{"compound": "TiCo5", "space_group": "Cmmm", "method": "ML-r²SCAN", "modulus of rigidity (G) [GPa]": 85}
{"compound": "orthorhombic CN2Sr", "space_group": "Pnnm, orthorhombic", "method": "ML-r²SCAN", "modulus of rigidity (G) [GPa]": 17.4}
{"compound": "monoclinic Ag2Ba4GeSr4", "space_group": "Cm, monoclinic", "method": "ML-PBEsol", "modulus of rigidity (G) [GPa]": 8.0}
{"compound": "ZrS4W", "space_group": "F-43m", "method": "ML-r²SCAN", "modulus of rigidity (G) [GPa]": 25.6}
{"compound": "hexagonal CrNi16Sc7", "space_group": "P6/mmm, hexagonal", "method": "ML-PBEsol", "modulus of rigidity (G) [GPa]": 70}
{"compound": "TiAuGa2", "space_group": "P4/mmm", "method": "ML-r²SCAN", "modulus of rigidity (G) [GPa]": 54}
{"compound": "triclinic H13MgN3O9Tl11", "space_group": "P-1, triclinic", "method": "ML-r2SCAN+rVV10", "modulus of rigidity (G) [GPa]": 8.5}
{"compound": "OsRh2Ir2Pt", "space_group": "Pmm2", "method": "ML-r²SCAN", "modulus of rigidity (G) [GPa]": 177}
{"compound": "V5H4", "space_group": "I4/m", "method": "ML-r²SCAN", "modulus of rigidity (G) [GPa]": 69}
{"compound": "orthorhombic AgLaPdSr", "space_group": "Amm2, orthorhombic", "method": "ML-r²SCAN", "modulus of rigidity (G) [GPa]": 17.6}
{"compound": "GeSb2Se4", "space_group": "P21/c", "method": "ML-r2SCAN+rVV10", "modulus of rigidity (G) [GPa]": 13.3}
{"compound": "orthorhombic CuFeIr4", "space_group": "Amm2, orthorhombic", "method": "ML-r²SCAN", "modulus of rigidity (G) [GPa]": 134}
{"compound": "monoclinic NiP6Rh", "space_group": "C2/m, monoclinic", "method": "ML-r²SCAN", "modulus of rigidity (G) [GPa]": 89}
{"compound": "tetragonal HfPbTa", "space_group": "P4/nmm, tetragonal", "method": "ML-r²SCAN", "modulus of rigidity (G) [GPa]": 29.7}
{"compound": "ScMg4Ge2", "space_group": "P42/mnm", "method": "ML-r²SCAN", "modulus of rigidity (G) [GPa]": 32.3}
{"compound": "monoclinic BaBeO3Sr", "space_group": "P21/c, monoclinic", "method": "ML-r²SCAN", "modulus of rigidity (G) [GPa]": 39.4}
{"compound": "hexagonal AsGe2Sc6Te3", "space_group": "P-62m, hexagonal", "method": "ML-r²SCAN", "modulus of rigidity (G) [GPa]": 48.6}
{"compound": "orthorhombic La3Ni32Sb21Se2Te14", "space_group": "Pmn21, orthorhombic", "method": "ML-r²SCAN", "modulus of rigidity (G) [GPa]": 43.3}
{"compound": "TiTe", "space_group": "I41md", "method": "ML-r²SCAN", "modulus of rigidity (G) [GPa]": 55}
{"compound": "TaNbMn", "space_group": "I4mm", "method": "ML-r²SCAN", "modulus of rigidity (G) [GPa]": 97}
{"compound": "monoclinic As4Cs4NiPt", "space_group": "C2/m, monoclinic", "method": "ML-r²SCAN", "modulus of rigidity (G) [GPa]": 9.3}
{"compound": "Ca2CrIn2F8", "space_group": "Pmmn", "method": "ML-r2SCAN+U", "modulus of rigidity (G) [GPa]": 17.3}
{"compound": "Nb2BeH", "space_group": "R-3m", "method": "ML-r²SCAN", "modulus of rigidity (G) [GPa]": 53}
{"compound": "La5Al16Ir2Rh3", "space_group": "Amm2", "method": "ML-r²SCAN", "modulus of rigidity (G) [GPa]": 58}
{"compound": "orthorhombic CoK2Mg2Nb2NiO12", "space_group": "Immm, orthorhombic", "method": "ML-r2SCAN+rVV10", "modulus of rigidity (G) [GPa]": 74}
{"compound": "DyNiAl2", "space_group": "Cmcm", "method": "ML-r2SCAN+rVV10", "modulus of rigidity (G) [GPa]": 65}
{"compound": "tetragonal GaGeTc", "space_group": "I4/mmm, tetragonal", "method": "ML-r²SCAN", "modulus of rigidity (G) [GPa]": 98}
{"compound": "monoclinic AlBe3CrO8V", "space_group": "P21/m, monoclinic", "method": "ML-r2SCAN+U+rVV10", "modulus of rigidity (G) [GPa]": 131}
{"compound": "tetragonal Cd6PdZn", "space_group": "I4/mmm, tetragonal", "method": "ML-r²SCAN", "modulus of rigidity (G) [GPa]": 18.7}
{"compound": "monoclinic C3H5Cl3MnBr2", "space_group": "C2/c, monoclinic", "method": "ML-r2SCAN+rVV10", "modulus of rigidity (G) [GPa]": 6.6}
{"compound": "GeWO4", "space_group": "I-42m", "method": "ML-r²SCAN", "modulus of rigidity (G) [GPa]": 69}
{"compound": "hexagonal AgCaSb", "space_group": "P-62m, hexagonal", "method": "ML-r²SCAN", "modulus of rigidity (G) [GPa]": 31.4}